Calculated results with some random noise added

With approximate HSE, we obtain for Be on Al's site next to Hf on Al's site in wurtzite AlN [P63mc] (remark: at or just beyond a band edge in HSE06) an ε(2-/-) − Ev of 6.11 eV.

With approximate HSE, we obtain for Ca on La's site next to Mg on Al's site in rhombohedral LaAlO3 [R-3c] (remark: the host may rearrange around Ca_La–Mg_Al(+2); the host may rearrange around Ca_La–Mg_Al(+1)) an ε(+/2+) − Ev of -0.58 eV.

With approximate HSE, we obtain for a Si-for-La substitution next to a Hf-for-La substitution in hexagonal La2O3 [P-3m1] (remark: the host may rearrange around Hf_La–Si_La(+4)) an ε(2+/4+) − Ev of 0.57 eV.

With approximate HSE, we obtain for Cl on Te's site next to interstitial H in ZnTe [F-43m] (remark: the host may rearrange around Cl_Te–H_i(-2); at or just beyond a band edge in HSE06) an ε(2-/0) − Ev of 1.88 eV.

Calculations on a Mg-for-Ga substitution next to a Cl-for-O substitution in beta-Ga2O3 with approximate HSE yield an ε(0/+) − Ev of 0.57 eV.

Calculations on C on N's site in h-BN [P63/mmc] with approximate HSE yield an ε(-/0) − Ev of 2.26 eV.

With approximate HSE, we obtain for a Sc-for-Ga substitution next to a Mn-for-Ga substitution in wurtzite GaN [P63mc] an ε(+/2+) − Ev of 0.88 eV.

Calculations on Sn on Ga's site next to interstitial H in zinc-blende GaAs [F-43m] with approximate HSE yield an ε(0/2+) − Ev of 0.22 eV.

With approximate HSE, we obtain for interstitial H next to the Mo vacancy in 2H-MoS2 (remark: v_Mo–H_i(-3) may not be converged) an ε(3-/2-) − Ev of 1.45 eV.

With approximate HSE, we obtain for interstitial Li next to a Zr-for-Si substitution in low quartz (SiO2) (remark: the host may rearrange around Zr_Si–Li_i(-1)) an ε(-/0) − Ev of 6.23 eV.

Calculations on a N-for-O substitution next to a N-for-O substitution in α-Al2O3 [R-3c] with approximate HSE yield an ε(0/+) − Ev of 2.42 eV.

Calculations on a vacancy of Hf next to interstitial H in HfZrO4 [Pc] (an ordered alloy) with approximate HSE yield an ε(3-/-) − Ev of 1.61 eV.

With approximate HSE, we obtain for Ba on Hf's site next to Ta on Hf's site in monoclinic HfO2 [P21/c] an ε(3-/2-) − Ev of 5.41 eV.

With approximate HSE, we obtain for a N-for-O substitution next to a Ge-for-Y substitution in cubic Y2O3 [Ia-3] an ε(0/+) − Ev of 2.45 eV.

Calculations on Ga on Si's site next to Sn on Si's site in diamond cubic Si [Fd-3m] with approximate HSE (remark: Ga_Si–Sn_Si(+1) may not be converged) yield an ε(0/+) − Ev of 0.28 eV.

With approximate HSE, we obtain for a Nb-for-Zr substitution next to a N-for-O substitution in monoclinic ZrO2 (remark: N_O–Nb_Zr(+5) may not be converged) an ε(3+/5+) − Ev of 1.39 eV.